Neural-network predictions for possibly hypothetical materials (not simulated directly)

With ML-r2SCAN with HSE06 band edges, we obtain for Gd at the Zr position in zircon-type ZrSiO4 (remark: further charges may be stable; 4f levels left out) an acceptor level (0/-1) above E_v of 0.7 eV.
Calculations on Pb on the Ti site in PbHfTiSnO6 in R3m with ML-r2SCAN with HSE06 band edges (remark: further charges may be stable) yield an acceptor level (0/-1) above E_v of 1.3 eV.
With ML-hybrid DFT (HSE06), we obtain for Li on Ge's site in KLi3GeO4 in I41/a (remark: further charges may be stable) an acceptor level (0/-1) above E_v of 2.2 eV.
With ML-r2SCAN with HSE06 band edges, we obtain for Al at the Nb position in Ba2InNbO6 in Fm-3m (remark: further charges may be stable) an acceptor level (0/-1) above E_v of 1.0 eV.